Estimated by a model fitted to DFT

{"formula": "Td-TaIrTe₄(001) grown on emplectite BiCuS₂(001)", "xc": "ML-estimated r2SCAN+rVV10", "remark": "this method failed a lab check: work of separation", "W_sep [J m-2]": 0.4}